- MgTiO$_{3}$(0001)/Bi$_{2}$O$_{2}$Se(101) interface, fit 3: ML-r²SCAN+rVV10 with HSE06 band edges conduction band step from Bi$_{2}$O$_{2}$Se to MgTiO$_{3}$ 2.05 eV
- MgV$_{2}$O$_{6}$(10$\bar{1}$)/SiO$_{2}$(001) [P4$_{1}$2$_{1}$2] interface: ML-r²SCAN+rVV10 with HSE06 band edges conduction band step from SiO$_{2}$ to MgV$_{2}$O$_{6}$ -2.90 eV
- R-3m CdCl2(0001) on Ibam SiS2(110): ML-r²SCAN+rVV10 with HSE06 band edges conduction band step from SiS$_{2}$ to CdCl$_{2}$ -0.96 eV
- RuP$_{2}$(010)/NdOF(0001) [R$\bar{3}$m] interface: ML-r²SCAN+rVV10 with HSE06 band edges (remark: 4f levels left out) conduction band step from NdOF to RuP$_{2}$ -3.15 eV
- Bi$_{2}$Te$_{3}$(0001)/BaMg$_{2}$Bi$_{2}$(0001) interface: ML-r²SCAN+rVV10 with HSE06 band edges conduction band step from BaMg$_{2}$Bi$_{2}$ to Bi$_{2}$Te$_{3}$ -1.71 eV
- InSb(110)/InI(001) interface: ML-r²SCAN+rVV10 with HSE06 band edges conduction band step from InI to InSb -0.79 eV
- Bi$_{2}$Te$_{3}$(0001)/KNdTe$_{2}$(10$\bar{1}$4) interface: ML-r²SCAN+rVV10 with HSE06 band edges (remark: 4f levels left out) conduction band step from KNdTe$_{2}$ to Bi$_{2}$Te$_{3}$ -1.87 eV
- CaPtO$_{3}$(010)/Si(110) interface: ML-r²SCAN+rVV10 with HSE06 band edges conduction band step from Si to CaPtO$_{3}$ 1.01 eV
- HgF$_{2}$(111)/Ag$_{2}$SO$_{4}$(011) interface: ML-r²SCAN+rVV10 with HSE06 band edges conduction band step from Ag$_{2}$SO$_{4}$ to HgF$_{2}$ -2.22 eV
- Fd-3m Y2Ti2O7(110) on Fm-3m RbH(110): ML-r²SCAN+rVV10 with HSE06 band edges conduction band step from RbH to Y$_{2}$Ti$_{2}$O$_{7}$ -1.30 eV
- Sr$_{3}$SiO(100)/La$_{2}$SiO$_{5}$(100) interface, fit 2: ML-r²SCAN+rVV10 with HSE06 band edges conduction band step from La$_{2}$SiO$_{5}$ to Sr$_{3}$SiO -0.91 eV
- ZnGeN$_{2}$(010)/NaHF$_{2}$(01$\bar{1}$2) interface: ML-r²SCAN+rVV10 with HSE06 band edges conduction band step from NaHF$_{2}$ to ZnGeN$_{2}$ -1.75 eV
- BaSnF6 (01-12) on a monoclinic Ga2O3 (100) substrate, coincidence cell 2: ML-r²SCAN+rVV10 with HSE06 band edges conduction band step from Ga$_{2}$O$_{3}$ to BaSnF$_{6}$ 0.62 eV
- SnS$_{2}$(0001)/CeO$_{2}$(110) interface: ML-r²SCAN+rVV10 with HSE06 band edges conduction band step from CeO$_{2}$ to SnS$_{2}$ -2.32 eV
- AlInP$_{2}$(001) [zincblende (100)]/ZnGeP$_{2}$(100) interface: ML-r²SCAN+rVV10 with HSE06 band edges conduction band step from ZnGeP$_{2}$ to AlInP$_{2}$ -0.08 eV
- tetragonal PbTiO$_{3}$(210)/KErTe$_{2}$(10$\bar{1}$4) interface: ML-r²SCAN+rVV10 with HSE06 band edges (remark: 4f levels left out) conduction band step from KErTe$_{2}$ to PbTiO$_{3}$ -0.80 eV
- SrWO$_{4}$(001)/Cu$_{2}$O(110) interface, fit 2: ML-r²SCAN+rVV10 with HSE06 band edges conduction band step from Cu$_{2}$O to SrWO$_{4}$ 0.37 eV
- Ge(110)/BaGeF$_{6}$(01$\bar{1}$2) interface: ML-r²SCAN+rVV10 with HSE06 band edges conduction band step from BaGeF$_{6}$ to Ge -1.60 eV
- R-3c Ga2O3(01-12) on Pna21 CdP2(010): ML-r²SCAN+rVV10 with HSE06 band edges conduction band step from CdP$_{2}$ to Ga$_{2}$O$_{3}$ -0.36 eV
- Ba$_{3}$As$_{2}$O$_{8}$(01$\bar{1}$2)/Ca$_{4}$Sb$_{2}$O(001) interface: ML-r²SCAN+rVV10 with HSE06 band edges conduction band step from Ca$_{4}$Sb$_{2}$O to Ba$_{3}$As$_{2}$O$_{8}$ 0.39 eV
- Fm-3m NaBr(100) on R-3m CsHoSe2(10-11): ML-r²SCAN+rVV10 with HSE06 band edges (remark: 4f levels left out) conduction band step from CsHoSe$_{2}$ to NaBr 1.04 eV
- CoAl$_{2}$O$_{4}$(111)/CaPdF$_{6}$(01$\bar{1}$2) interface: ML-r²SCAN+rVV10 with HSE06 band edges conduction band step from CaPdF$_{6}$ to CoAl$_{2}$O$_{4}$ 2.96 eV
- orthorhombic CaSnO$_{3}$(001)/SrBiO$_{3}$(010) interface: ML-r²SCAN+rVV10 with HSE06 band edges conduction band step from SrBiO$_{3}$ to CaSnO$_{3}$ 1.14 eV
- CaAl$_{4}$O$_{7}$(100)/BaAu$_{2}$O$_{4}$(112) interface: ML-r²SCAN+rVV10 with HSE06 band edges conduction band step from BaAu$_{2}$O$_{4}$ to CaAl$_{4}$O$_{7}$ 2.05 eV
- CaF$_{2}$(111)/NaLuS$_{2}$(0001) interface, fit 2: ML-r²SCAN+rVV10 with HSE06 band edges conduction band step from NaLuS$_{2}$ to CaF$_{2}$ 0.96 eV
- Bi$_{2}$OS$_{2}$(001)/SrSe(100) interface: ML-r²SCAN+rVV10 with HSE06 band edges conduction band step from SrSe to Bi$_{2}$OS$_{2}$ -2.08 eV
- GaSb(100)/TiO$_{2}$(100) [P4$_{2}$/mnm] interface, fit 2: ML-r²SCAN+rVV10 with HSE06 band edges conduction band step from TiO$_{2}$ to GaSb 0.39 eV
- monoclinic HfO$_{2}$(11$\bar{1}$)/Cu$_{2}$MgSiSe$_{4}$(010) interface: ML-r²SCAN+rVV10 with HSE06 band edges conduction band step from Cu$_{2}$MgSiSe$_{4}$ to HfO$_{2}$ 0.87 eV
- GaAs(110)/MgMoN$_{2}$(10$\bar{1}$2) interface: ML-r²SCAN+rVV10 with HSE06 band edges conduction band step from MgMoN$_{2}$ to GaAs -0.55 eV
- Ta$_{2}$O$_{5}$(100)/NdCuS$_{2}$(001) interface: ML-r²SCAN+rVV10 with HSE06 band edges (remark: 4f levels left out) conduction band step from NdCuS$_{2}$ to Ta$_{2}$O$_{5}$ -0.51 eV
- Amm2 BaTiO3(010) on Pnna BiTaO4(010): ML-r²SCAN+rVV10 with HSE06 band edges conduction band step from BiTaO$_{4}$ to BaTiO$_{3}$ -1.42 eV
- Pnma Cd2GeAs4(100) on Fm-3m CeO2(111): ML-r²SCAN+rVV10 with HSE06 band edges conduction band step from CeO$_{2}$ to Cd$_{2}$GeAs$_{4}$ -0.28 eV